Estimated by a model fitted to DFT

[ML-predicted hybrid DFT (HSE06)] HfZrO4 in Pc, Sr on Hf's site next to Te on O's site, an ordered alloy: E_bind for (Sr_Hf–Te_O)^× formed from Sr_Hf′′ + Te_O^•• (isolated defects minus complex) = 1.44 eV
[surrogate hybrid DFT (HSE06)] monoclinic HfO2, pair made of the K interstitial and Ca at the Hf position (K_i–Ca_Hf): E_bind for (Ca_Hf–K_i)′ formed from Ca_Hf′′ + K_i^• (isolated defects minus complex) = 0.82 eV
[ML-estimated hybrid DFT (HSE06)] beta-SiC, pair made of the Cl interstitial and the C vacancy (Cl_i–V_C): E_bind for neutral defects (isolated defects minus complex) = 3.5 eV
[ML-estimated hybrid DFT (HSE06)] BN in F-43m, no. 216, pair made of the Cu interstitial and P at the B position (Cu_i–P_B): E_bind for neutral defects (isolated defects minus complex) = 2.16 eV
[ML-estimated hybrid DFT (HSE06)] wurtzite AlN in P6_3mc, no. 186, pair made of the Al vacancy and I at the N position (VAl–IN): E_bind for (I_N–V_Al)′′ formed from I_N^• + V_Al′′′ (isolated defects minus complex) = 4.22 eV
[ML-hybrid DFT (HSE06)] zinc-blende SiGe in F-43m, no. 216, pair made of Se at the Si position and As at the Si position (SeSi–AsSi), long-range-ordered alloy: E_bind for (As_Si–Se_Si)^• formed from As_Si^• + Se_Si^× (isolated defects minus complex) = 0.16 eV
[surrogate hybrid DFT (HSE06)] 2H-WSe2 in P6_3/mmc, no. 194, pair made of the W vacancy and Mn at the W position (VW–MnW): E_bind for (Mn_W–V_W)′′ formed from Mn_W^× + V_W′′ (isolated defects minus complex) = 0.69 eV
[ML-hybrid DFT (HSE06)] diamond cubic Si in Fd-3m, no. 227, pair made of a substitutional Te impurity and a substitutional F impurity (TeSi–FSi): E_bind for (F_Si–Te_Si)^× formed from F_Si′ + Te_Si^• (isolated defects minus complex) = 2.61 eV